Estimated by a model fitted to DFT

Pnma TiSi(210) on Fm-3m CaO(100) / estimated r2SCAN+rVV10 (remark: this method failed a lab check: work of separation) / W_sep 0.99 J m-2
film of Mo₃Si(100) on NbC(100) / estimated r2SCAN+rVV10 / W_sep 2.78 J m-2
film of Ta₂Se₃(101̄) on TaNi₃(100) / estimated r2SCAN+rVV10 / W_sep 1.72 J m-2
P63/mmc Re(10-10) on I4/mcm Hf2Si(001) / estimated r2SCAN+rVV10 / W_sep 5.11 J m-2